ZnMg2 (R-3m) / ML-r2SCAN / imaginary part of the interband dielectric function at 2 eV 15
NPd4Au3 (I4/mmm) / ML-r2SCAN / imaginary part of the interband dielectric function at 2 eV 18
Li6NiSn2 (P-62m) / ML-r2SCAN / imaginary part of the interband dielectric function at 2 eV 11
MgAg3Al9 (C2/m) / ML-r2SCAN / imaginary part of the interband dielectric function at 2 eV 28
Ca2Rh3CuBi4 (P-4m2) / ML-r2SCAN / imaginary part of the interband dielectric function at 2 eV 9
ZnNi4Pt4 (R3) / ML-r2SCAN / imaginary part of the interband dielectric function at 2 eV 23
Ba3Au8Bi3 (C2/m) / ML-r2SCAN / imaginary part of the interband dielectric function at 2 eV 18
LaRuRhAs2 (I-4m2) / ML-r2SCAN / imaginary part of the interband dielectric function at 2 eV 17
Nb4FeMg (P4/mmm) / ML-r2SCAN / imaginary part of the interband dielectric function at 2 eV 28
Ca4Ti8Nb4In7Ga (C2/m) / ML-r2SCAN / imaginary part of the interband dielectric function at 2 eV 21
BaSnBi4 (F-43m) / ML-r2SCAN+rVV10 / imaginary part of the interband dielectric function at 2 eV 19
Y3NiPd2 (P4/mmm) / ML-r2SCAN / imaginary part of the interband dielectric function at 2 eV 9
Ca3Mn11 (Immm) / ML-r2SCAN / imaginary part of the interband dielectric function at 2 eV 16
BaNi2Ga5 (Immm) / ML-r2SCAN / imaginary part of the interband dielectric function at 2 eV 17
La3Rh4Al12 (P63/mmc) / ML-r2SCAN / imaginary part of the interband dielectric function at 2 eV 24
Sc2MgRh5B2 (P4/mbm) / ML-r2SCAN / imaginary part of the interband dielectric function at 2 eV 19